Rough figures, taken from calculations and perturbed at random.

For diffusion of O-site N via O vacancies in bixbyite scandium oxide (-1 charge state), we find the approximate DFT-HSE06 energy of the highest-lying transition state in which the impurity atom moves to be about 2.95 eV.
Checked the approximate DFT-HSE06 energy of the highest-lying transition state in which the impurity atom moves for diffusion of O-site Cl via O vacancies in bixbyite yttrium oxide (+1 charge state) (remark: At the highest saddle the closed shell isn't the lowest electronic state; If the spin changes on the way, to 2 unpaired electrons, the barrier in r2SCAN could be as low as 2.29 eV) and got about 2.15 eV.
Based on approximate DFT-HSE06, the energy of the highest-lying transition state in which the impurity atom moves for diffusion of O-site F via O vacancies in corundum alumina (+1 charge state) (remark: At the highest saddle the closed shell isn't the lowest electronic state) is estimated at 4.91 eV.
The approximate DFT-r2SCAN number for the energy of the highest-lying transition state in which the impurity atom moves of diffusion of Nb-site Al via Nb vacancies in bcc niobium is 1.2 eV.
For the energy of the highest-lying transition state in which the impurity atom moves for diffusion of Al-site Y via Al vacancies in corundum alumina (-3 charge state), the approximate DFT-r2SCAN value is 2.6 eV.
Checked the approximate DFT-r2SCAN energy of the highest-lying transition state in which the impurity atom moves for diffusion of Zr-site Ta via Zr vacancies in rocksalt zirconium nitride and got 4.39 eV.
As for diffusion of W-site Si via W vacancies in bcc tungsten, the energy of the highest-lying transition state in which the impurity atom moves with approximate DFT-r2SCAN comes out at 1.1 eV.
Density functional theory with approximate DFT-r2SCAN puts the energy of the highest-lying transition state in which the impurity atom moves for diffusion of N-site S via N vacancies in rocksalt zirconium nitride at about 3.87 eV.
For diffusion of O-site C via O vacancies in zircon-type hafnium silicate (-2 charge state) (remark: At the highest saddle the closed shell isn't the lowest electronic state), the energy of the highest-lying transition state in which the impurity atom moves expected from approximate DFT-r2SCAN is 3.79 eV.
For the energy of the highest-lying transition state in which the impurity atom moves for diffusion of Ti-site Zn via Ti vacancies in hcp titanium, the approximate DFT-r2SCAN value is about 0.61 eV.
Evaluating the energy of the highest-lying transition state in which the impurity atom moves for diffusion of Co-site Ru via Co vacancies in hcp cobalt with approximate DFT-r2SCAN gives about 0.43 eV.
The value we adopt for the approximate DFT-r2SCAN energy of the highest-lying transition state in which the impurity atom moves of Al migration by the vacancy mechanism in GaSb (F-43m, zinc-blende, on Ga's site, paired with a vacancy of Ga, charge -3) is about 2.0 eV.
System: Ge migration by the vacancy mechanism in Ga2O3 (C2/m, β-phase, on Ga's site, paired with a vacancy of Ga, charge -2); functional: approximate DFT-r2SCAN; energy of the highest-lying transition state in which the impurity atom moves: 2.51 eV.
The approximate DFT-r2SCAN energy of the highest-lying transition state in which the impurity atom moves for diffusion of Ru-site Ga via Ru vacancies in hcp ruthenium is 0.36 eV.
[approximate DFT-HSE06] The energy of the highest-lying transition state in which the impurity atom moves for diffusion of Ga-site Zr via Ga vacancies in β-gallium oxide (-2 charge state) (remark: r2SCAN's barrier changed by -0.36 eV from the smaller supercell to the larger, so it may not be converged in the cell's size) is about 2.74 eV.
For a system consisting of Li migration by the vacancy mechanism in ZnS (F-43m, zinc-blende, on Zn's site, paired with a vacancy of Zn, charge -3) (remark: The guest and the vacancy have formal charges of one sign, so they may repel, and be kept together only by the definition), the approximate DFT-HSE06 energy of the highest-lying transition state in which the impurity atom moves is 1.2 eV.
Approximate DFT-r2SCAN puts the energy of the highest-lying transition state in which the impurity atom moves for diffusion of Be-site Ni via Be vacancies in wurtzite beryllium oxide (-2 charge state, unpaired electrons: 2) at 0.37 eV.
The entry for diffusion of Y-site Mg via Y vacancies in rhombohedral yttrium oxyfluoride (-4 charge state) (remark: 1 of the search's elastic bands or relaxations gave no result, which could hide a lower path; The guest and the vacancy have formal charges of one sign, so they may repel, and be kept together only by the definition) records the approximate DFT-HSE06 energy of the highest-lying transition state in which the impurity atom moves as about 2.00 eV.
